Rough figures, taken from calculations and perturbed at random

diamond cubic silicon, Te–Al defect pair (Te<sub>Si</sub>–Al<sub>Si</sub>) / approximate HSE06 / binding energy E<sub>b</sub> (> 0 is attractive) for (Al<sub>Si</sub>-Te<sub>Si</sub>)<sup>×</sup> from Al<sub>Si</sub>′ + Te<sub>Si</sub><sup>•</sup>: 1.15 eV
argutite (germanium dioxide), Si–Si defect pair (Si<sub>Ge</sub>–Si<sub>Ge</sub>) / approximate HSE06 / binding energy E<sub>b</sub> (> 0 is attractive) for (Si<sub>Ge</sub>-Si<sub>Ge</sub>)<sup>×</sup> from Si<sub>Ge</sub><sup>×</sup> + Si<sub>Ge</sub><sup>×</sup>: -0.51 eV
monoclinic gallium oxide, N–Ca defect pair (N<sub>O</sub>–Ca<sub>Ga</sub>) / approximate HSE06 (remark: Ca_Ga–N_O(+1) has rearranged away from the named sites; the host may rearrange around Ca_Ga–N_O(+1)) / binding energy E<sub>b</sub> (> 0 is attractive) for (Ca<sub>Ga</sub>-N<sub>O</sub>)<sup>•</sup> from Ca<sub>Ga</sub>′ + N<sub>O</sub><sup>••</sup>: 1.39 eV
HfZrO4 (Pc), F on O's site next to N on O's site, an ordered alloy / approximate HSE06 / binding energy E<sub>b</sub> (> 0 is attractive) for (F<sub>O</sub>-N<sub>O</sub>)<sup>••</sup> from F<sub>O</sub><sup>•</sup> + N<sub>O</sub><sup>•</sup>: 0.2 eV
hexagonal gallium nitride, Mg–Be defect pair (Mg<sub>Ga</sub>–Be<sub>Ga</sub>) / approximate HSE06 / binding energy E<sub>b</sub> (> 0 is attractive) for Fermi level at the conduction band minimum: -0.5 eV
monoclinic zirconia (P2<sub>1</sub>/c, no. 14), La–Ca defect pair (La<sub>Zr</sub>–Ca<sub>Zr</sub>) / approximate HSE06 / binding energy E<sub>b</sub> (> 0 is attractive) for Fermi level in the middle of the gap: -0.44 eV
polar orthorhombic hafnium oxide (Pca2<sub>1</sub>, no. 29), Si–F defect pair (Si<sub>Hf</sub>–F<sub>O</sub>) / approximate HSE06 / binding energy E<sub>b</sub> (> 0 is attractive) for (F<sub>O</sub>-Si<sub>Hf</sub>)<sup>•</sup> from F<sub>O</sub><sup>•</sup> + Si<sub>Hf</sub><sup>×</sup>: 0.95 eV
4H-silicon carbide (P6<sub>3</sub>mc, no. 186), S–B defect pair (S<sub>C</sub>–B<sub>C</sub>) / approximate HSE06 / binding energy E<sub>b</sub> (> 0 is attractive) for (B<sub>C</sub>-S<sub>C</sub>)′ from B<sub>C</sub>′ + S<sub>C</sub><sup>×</sup>: -0.03 eV
wurtzite aluminum nitride (P6<sub>3</sub>mc, no. 186), vacancy–S defect pair (V<sub>Al</sub>–S<sub>N</sub>) / approximate HSE06 (remark: S_N–v_Al can rearrange into a lower defect; v_Al can rearrange into a lower defect) / binding energy E<sub>b</sub> (> 0 is attractive) for (S<sub>N</sub>-V<sub>Al</sub>)′ from S<sub>N</sub><sup>•</sup> + V<sub>Al</sub>′′: 2.86 eV
zincblende gallium arsenide (F-43m, no. 216), Te–Si defect pair (Te<sub>As</sub>–Si<sub>Ga</sub>) / approximate HSE06 / binding energy E<sub>b</sub> (> 0 is attractive) for Fermi level at the conduction band minimum: -0.48 eV
hexagonal La2O3 (P-3m1), F on O's site next to Y on La's site / approximate HSE06 (remark: a level of F_O(0) may be missing) / binding energy E<sub>b</sub> (> 0 is attractive) for neutral pair from neutral constituents: 0.13 eV
diamond-cubic germanium, H–vacancy defect pair (H<sub>i</sub>–V<sub>Ge</sub>) / approximate HSE06 / binding energy E<sub>b</sub> (> 0 is attractive) for neutral pair from neutral constituents: 2.4 eV
wurtzite ZnO (P63mc), Na on Zn's site next to interstitial Zn / approximate HSE06 (remark: Na_Zn–Zn_i(+1) has rearranged away from the named sites; a level of Na_Zn may be missing) / binding energy E<sub>b</sub> (> 0 is attractive) for neutral pair from neutral constituents: 5.11 eV
cubic C (carbon) (Fd-3m, no. 227), C–O defect pair (C<sub>i</sub>–O<sub>C</sub>) / approximate HSE06 / binding energy E<sub>b</sub> (> 0 is attractive) for neutral pair from neutral constituents: 9.59 eV
zincblende boron nitride, H–Mg defect pair (H<sub>i</sub>–Mg<sub>B</sub>) / approximate HSE06 / binding energy E<sub>b</sub> (> 0 is attractive) for (Mg<sub>B</sub>-H<sub>i</sub>)<sup>•</sup> from Mg<sub>B</sub><sup>×</sup> + H<sub>i</sub><sup>•</sup>: 1.31 eV
α-Al2O3 (R-3c), C on Al's site next to Si on Al's site / approximate HSE06 / binding energy E<sub>b</sub> (> 0 is attractive) for neutral pair from neutral constituents: 3.7 eV
α-quartz silica (P3<sub>2</sub>21, no. 154), C–As defect pair (C<sub>O</sub>–As<sub>Si</sub>) / approximate HSE06 (remark: As_Si–C_O(+1) can rearrange into a lower defect; As_Si–C_O can rearrange into a lower defect) / binding energy E<sub>b</sub> (> 0 is attractive) for (As<sub>Si</sub>-C<sub>O</sub>)<sup>•</sup> from As<sub>Si</sub><sup>•</sup> + C<sub>O</sub><sup>×</sup>: 1.65 eV
β-silicon nitride, Hf–C defect pair (Hf<sub>Si</sub>–C<sub>N</sub>) / approximate HSE06 / binding energy E<sub>b</sub> (> 0 is attractive) for Fermi level at the valence band maximum: -0.4 eV
cubic gallium phosphide, S–O defect pair (S<sub>P</sub>–O<sub>P</sub>) / approximate HSE06 / binding energy E<sub>b</sub> (> 0 is attractive) for (O<sub>P</sub>-S<sub>P</sub>)<sup>••</sup> from O<sub>P</sub><sup>•</sup> + S<sub>P</sub><sup>•</sup>: 0.06 eV
rutile tin dioxide, N–N defect pair (N<sub>O</sub>–N<sub>O</sub>) / approximate HSE06 / binding energy E<sub>b</sub> (> 0 is attractive) for (N<sub>O</sub>-N<sub>O</sub>)′′ from N<sub>O</sub>′ + N<sub>O</sub>′: 0.04 eV
molybdenite (molybdenum disulfide) (P6<sub>3</sub>/mmc, no. 194), vacancy–Cl defect pair (V<sub>S</sub>–Cl<sub>S</sub>) / approximate HSE06 / binding energy E<sub>b</sub> (> 0 is attractive) for (Cl<sub>S</sub>-V<sub>S</sub>)′ from Cl<sub>S</sub><sup>×</sup> + V<sub>S</sub>′: 0.36 eV
cubic yttrium oxide, Ge–Ca defect pair (Ge<sub>Y</sub>–Ca<sub>Y</sub>) / approximate HSE06 (remark: some electrons of Ca_Y–Ge_Y(-3) may be the host's own; some electrons of Ge_Y(-2) may be the host's own) / binding energy E<sub>b</sub> (> 0 is attractive) for (Ca<sub>Y</sub>-Ge<sub>Y</sub>)′′′ from Ca<sub>Y</sub>′ + Ge<sub>Y</sub>′′: -0.35 eV
monoclinic InGaZnO<sub>4</sub> (IGZO) (P2/m, no. 10), H–vacancy defect pair (H<sub>i</sub>–V<sub>In</sub>), an ordered alloy / approximate HSE06 / binding energy E<sub>b</sub> (> 0 is attractive) for (V<sub>In</sub>-H<sub>i</sub>)′′ from V<sub>In</sub>′′′ + H<sub>i</sub><sup>•</sup>: 2.11 eV
bixbyite In2O3 (Ia-3), Al on In's site next to N on O's site / approximate HSE06 (remark: the host may rearrange around Al_In–N_O(+5); Al_In–N_O(+5) may not be converged) / binding energy E<sub>b</sub> (> 0 is attractive) for (Al<sub>In</sub>-N<sub>O</sub>)<sup>•••••</sup> from Al<sub>In</sub><sup>•</sup> + N<sub>O</sub><sup>••••</sup>: 1.43 eV